Properties predicted by machine learning for possibly hypothetical materials.

ML-r2SCAN+rVV10 on a learned potential's paths predicts that vacancy-mediated Se self-diffusion in strontium monoselenide (SrSe) (Pnma) (ion charge: -2, path: the easiest) has a migration barrier of 1.39 eV.
ML-HSE06 on a learned potential's paths predicts that O migration by the vacancy mechanism in Be4MnO5 (Pmn21) (charge: -2, path: the easiest) has a migration barrier of 1.63 eV.
ML-r2SCAN on a learned potential's paths predicts that F$_\text{i}$ diffusion in Sr$_3$Y(CN$_2$)$_2$F$_5$ (Cm) (ion charge: -1, path: the easiest) has a migration barrier of 0.31 eV.
ML-r2SCAN on a learned potential's paths gives Cd migration by the interstitial mechanism in MgCd(CO3)2 (R-3) (charge: 2, path: the easiest) a migration barrier of 0.45 eV.